manganese aluminum oxide (Mn4Al5O) [#71] by ML-DFT (r2SCAN) -> size of the spin polarisation at Fermi level 1.1 %
magnesium dinitrate [#205] by ML-DFT (r2SCAN) -> refractive index 1.536
HfW2Zn3 intermetallic [#191] by ML-DFT (r2SCAN) -> highest plasma frequency 4.56 eV
C12H8AgN8NiO4 [C2/c] by ML-r2SCAN+rVV10 shifted to the HSE06 gap -> onset of direct absorption at 10 per μm 3.33 eV
amorphous Al0.63Si0.22Zr0.15Ox by ML-r2SCAN with HSE06's shift (remark: a learned potential made the glass; this method failed a lab check) -> refractive index at 633 nm 1.721
CaAlO(BO3) [#37] by ML-DFT (r2SCAN) -> r2SCAN gap without the coupling 5.41 eV
ZrPb3 [Pm-3m] by ML-DFT (r2SCAN) -> highest phonon frequency 143 cm-1
La3Pd4Al4 [Cmcm] by ML-DFT (r2SCAN) -> vibrational free energy (1000 K) -440 meV/atom
ordered CuInSe1.5S0.5 [#5] by ML-DFT (r2SCAN) -> vibrational free energy (298 K) -37 meV/atom
yttrium bismuth vanadium oxide (YBiV2O8) [#119] by ML-DFT (r2SCAN) -> hole polaron mass 4.4 m_e
CaSc2Pd9 [P4/mmm] by ML-DFT (r2SCAN) -> volume 16.2 Å³ per atom
SrNi2(PO4)2 [#2] by ML-r2SCAN+U shifted to the HSE06 gap -> efficiency of an ideal solar cell 0.5 μm thick by direct absorption 0.0 %
Y2Fe2Ga intermetallic [#15] by ML-DFT (r2SCAN) -> transverse sound speed 2.47 km/s
LiZnBS3 [P21/c], at 300 K by ML-r2SCAN+rVV10 -> lattice thermal conductivity (c) 3.41 W/(m K)
copper indium aluminum selenide (CuInAlSe4) [#66] by ML-r2SCAN+rVV10 -> widest phonon gap 68 cm-1
Sr2Au4Bi3 intermetallic [#64] by ML-DFT (r2SCAN) -> least unscreened plasma energy over polarisations 2.83 eV
Cs2K2Mo3O12 [P-1] by ML-DFT (r2SCAN) -> volume 19.2 Å³ per atom
SnGeSiO6 [#149] by ML-r2SCAN with spin–orbit coupling -> conduction spin splitting 0.0 meV
RhPS [#198], T/K = 300 by ML-DFT (r2SCAN) -> lattice thermal conductivity 44 W/(m K)
CaPtInGa intermetallic [#36] by ML-DFT (r2SCAN) -> width of hyperbolic range 0.000 eV
Lu2Pd2Al [Immm] by ML-DFT (r2SCAN) -> interband ε2 (1.5 eV) 20.9
cubic CsMgPO4·6H2O, missing oxygen atom, at the allowed chemical potentials that minimize its formation energy by ML-r2SCAN with HSE06 band edges (remark: further charges may be stable) -> formation energy with Fermi level at valence band top (charge +1) -0.98 eV
ordered Zr0.25Ti0.75Mn2Si2 [#229] by ML-DFT (r2SCAN) -> interband ε2 (1.25 eV) 31.1
LaMg2GaO5 [P21/c] by ML-hybrid DFT (HSE06) -> refractive index 1.89